ML-r²SCAN gives the Cu(Br) alloy at 550 K a ΔG_seg at grain boundaries of -1.14 eV. ML-r²SCAN gives Ca in Al at 800 K a ΔG_seg at grain boundaries of -1.06 eV.